Surrogate-model predictions

Compound  Functional  Remark  Result
B2 ErMg(111)/corundum-type Mg4Nb2O9(0001) junction  estimated r2SCAN+rVV10  this method failed a lab check: work of separation  interface separation energy 2.27 J/m^2
Cu3Au(111)–Sn-terminated CaSnO3(010) interface  estimated r2SCAN+rVV10  this method failed a lab check: a work of adhesion's change between two substrates  work of interfacial separation per unit area 1.44 J/m^2